Estimated by a model fitted to DFT

With ML-estimated r²SCAN+rVV10, we obtain for a film of cubic ZrIr3(111) on tetragonal LaOCl(001) (remark: this method failed a lab check: work of separation) a work of separation (WoS) of 0.76 J/m2.
With ML-estimated r²SCAN+rVV10, we obtain for P-3m1 Ta2C(01-11) on Fm-3m ScSb(100) a work of separation (WoS) of 2.21 J/m2.
With ML-estimated r²SCAN+rVV10, we obtain for a film of tetragonal Y2BiO2(103) on orthorhombic LaScO3(100) (remark: this method failed a lab check: work of separation) a work of separation (WoS) of 1.41 J/m2.
With ML-estimated r²SCAN+rVV10, we obtain for Pm-3m RuAl(100) on R-3m RbTmS2(10-14) (remark: this method failed a lab check: work of separation) a work of separation (WoS) of 2.08 J/m2.
Calculations on a film of cubic ScPd3(111) on monoclinic MoO2(010) with ML-estimated r²SCAN+rVV10 yield a work of separation (WoS) of 2.21 J/m2.
Calculations on a film of D022 NbGa3(001) on tetragonal Cu2CdGeSe4(001) with ML-estimated r²SCAN+rVV10 (remark: this method failed a lab check: work of separation) yield a work of separation (WoS) of 1.26 J/m2.
Calculations on a film of cubic Mg2Ge(111) on cubic CaTe(100) with ML-estimated r²SCAN+rVV10 yield a work of separation (WoS) of 0.46 J/m2.
Calculations on Cmcm ZrSi2(010) on I41/a SrMoO4(001) with ML-estimated r²SCAN+rVV10 (remark: this method failed a lab check: work of separation) yield a work of separation (WoS) of 1.63 J/m2.
With ML-estimated r²SCAN+rVV10, we obtain for P63/mmc Ti2AlN(0001) on R-3 CaPdF6(11-20) (remark: this method failed a lab check: work of separation) a work of separation (WoS) of 6.78 J/m2.
Calculations on a film of cubic BaNbO3(110) on cubic LuPd(100) with ML-estimated r²SCAN+rVV10 yield a work of separation (WoS) of 2.6 J/m2.
Calculations on a film of hexagonal Zr5Ge3(10-10) on orthorhombic Sb2Se3(101) with ML-estimated r²SCAN+rVV10 (remark: this method failed a lab check: work of separation) yield a work of separation (WoS) of 2.83 J/m2.
With ML-estimated r²SCAN+rVV10, we obtain for a film of B2 TiRe(100) on cubic SrCl2(111) (remark: this method failed a lab check: work of separation) a work of separation (WoS) of 0.6 J/m2.
With ML-estimated r²SCAN+rVV10, we obtain for I4/mmm SrGa4(101) on P42/mnm TaO2(110) a work of separation (WoS) of 1.25 J/m2.
With ML-estimated r²SCAN+rVV10, we obtain for a film of tetragonal PrOI(001) on orthorhombic SiSe2(010) a work of separation (WoS) of 0.22 J/m2.
With ML-estimated r²SCAN+rVV10, we obtain for a film of rhombohedral Y2C(0001) on hexagonal YCu5(10-10) a work of separation (WoS) of 2.72 J/m2.
Calculations on a film of δ-Ni2Si(001) on tetragonal SrCu2O2(100) with ML-estimated r²SCAN+rVV10 (remark: this method failed a lab check: work of separation) yield a work of separation (WoS) of 1.85 J/m2.